Within an ML model of the study of adsorption in HSE06 (starting from r2SCAN's structures), the Mg4V2O9 (001) surface (P-1) is found to have an adsorption energy E_ads of CO calculated with the HSE06 hybrid functional of -0.42 eV.
Within ML-RPBE, the MgAg (211) surface (Pm-3m) is found to have an OH adsorption energy (RPBE) of -1.18 eV.
Within an ML model of the study of adsorption in HSE06 (starting from r2SCAN+rVV10's structures), the Tc3Sn (0001) surface (R-3m) is found to have an E_ads(H) from HSE06 of -0.61 eV.
the SrCoGa4 (010) surface (Pmma) was studied in ML-RPBE, where its H adsorption energy (RPBE) equals -0.43 eV.
Within ML-RPBE, the Pd2PtB (012) surface (Pmmn) is found to have an O adsorption energy (RPBE) of 0.06 eV.
The (110) surface of Ca2SnS4 (P21/c) was studied in ML-RPBE, where its OH adsorption energy (RPBE) equals 0.40 eV.
Within ML-RPBE, the (211) surface of Fe4Rh7Ge6 (Im-3m) is found to have a H adsorption energy (RPBE) of -0.45 eV.
the Lu3InO6 (21-31) surface (R-3) was studied in an ML model of the study of adsorption in HSE06+D4 (starting from r2SCAN's structures), where its HSE06-D4 adsorption energy of OH equals 0.05 eV.
Within ML-DFT-r2SCAN, the ScMg6Ag (0001) surface (P-6m2) is found to have a DFT-r2SCAN adsorption energy of atomic oxygen of -2.69 eV.
Within ML-RPBE, the MgNiPt (011) surface (Imma) is found to have a C adsorption energy (RPBE) of 2.42 eV.
the CuNpCl5 (130) surface (C2/c) was studied in an ML model of the study of adsorption in HSE06+D4 (starting from r2SCAN's structures), where its HSE06-D4 adsorption energy of OH equals 0.90 eV.
Within ML-DFT-r2SCAN, the Ag7Sn2Pt2Se11 (100) surface (Im-3) is found to have a DFT-r2SCAN adsorption energy of atomic chlorine of -0.26 eV.
The (103) surface of LaNiAuSn2 (P4/nmm) was studied in ML-RPBE, where its H adsorption energy (RPBE) equals -0.23 eV.
Within an ML model of the study of adsorption in HSE06 (starting from r2SCAN's structures), the YAu2Al3 (11-3) surface (C2/m) is found to have an adsorption energy E_ads of OH calculated with the HSE06 hybrid functional of -1.59 eV.
Within ML-BEEF-vdW, on RPBE's structures, the Al32MoRu7 (100) surface (P4mm) is found to have a ΔE_ads of O* (DFT, BEEF-vdW) of -1.86 eV.
the SrLa7 (001) surface (Immm) was studied in ML-DFT-r2SCAN, where its DFT-r2SCAN adsorption energy of atomic hydrogen equals -0.92 eV.
Within an ML model of the study of adsorption in HSE06 (starting from r2SCAN's structures), the (311) surface of Hf2MoIr (Fm-3m) is found to have an E_ads(H) from HSE06 of -1.16 eV.
The (110) surface of Ag3AuIn8 (Pm-3m) was studied in ML-RPBE, where its OH adsorption energy (RPBE) equals 0.03 eV.
the NbCoRu2 (113) surface (Amm2) was studied in ML-DFT-r2SCAN, where its DFT-r2SCAN adsorption energy of atomic fluorine equals -1.62 eV.
Within ML-DFT-r2SCAN, the ZrTa3B6 (100) surface (Amm2) is found to have a DFT-r2SCAN adsorption energy of atomic oxygen of -2.41 eV.
The (001) surface of Be5MgTe (P4/mmm) was studied in an ML model of the study of adsorption in HSE06+D4 (starting from r2SCAN's structures), where its HSE06-D4 adsorption energy of CO equals -1.15 eV.
the Zr8Al9Ga3Pt4 (01-15) surface (R-3m) was studied in an ML model of the study of adsorption in HSE06+D4 (starting from r2SCAN's structures), where its energy of adsorption of oxygen from D4-corrected HSE06 equals -3.02 eV.
the NiIn2 (011) surface (Fddd) was studied in ML-RPBE, where its O adsorption energy (RPBE) equals 0.81 eV.
Within an ML model of the study of adsorption in HSE06 (starting from r2SCAN's structures), the spinel nickel(II) chromite (100) surface (Fd-3m) is found to have an E_ads(F) from HSE06 of -0.71 eV.
Within an ML model of the study of adsorption in HSE06 (starting from r2SCAN's structures), the (110) surface of Zr2Sn2O7 (C2/m) is found to have an adsorption energy E_ads of CO calculated with the HSE06 hybrid functional of -0.35 eV.
Within ML-RPBE, the Te6FeMg2 (11-20) surface (P-62m) is found to have a CH3 adsorption energy (RPBE) of 0.98 eV.
the Ti2N3 (0001) surface (P63/mmc) was studied in ML-RPBE, where its N adsorption energy (RPBE) equals 1.31 eV.
the Sc9Al3Pt10 (11-1) surface (Cm) was studied in ML-DFT-r2SCAN, where its adsorption energy of OH calculated with the r²SCAN functional equals -2.26 eV.
Within ML-DFT-r2SCAN, the BaFeC (001) surface (P4/nmm) is found to have an adsorption energy of CO calculated with the r²SCAN functional of -1.39 eV.
The (100) surface plane of yttrium oxyorthogermanate (Y2GeO5) (P21/c) was studied in an ML model of the study of adsorption in HSE06+D4 (starting from r2SCAN's structures), where its energy of adsorption of fluorine from D4-corrected HSE06 equals 1.50 eV.
The (101) surface plane of yttrium nickel manganite (Y2NiMnO6) (C2/m) was studied in an ML model of the study of adsorption in HSE06 (starting from r2SCAN's structures), where its E_ads(H) from HSE06 equals -1.72 eV.
the Ag2ZnSiSe3S (001) surface (Pm) was studied in an ML model of the study of adsorption in HSE06+D4 (starting from r2SCAN+rVV10's structures), where its energy of adsorption of hydrogen from D4-corrected HSE06 equals 1.44 eV.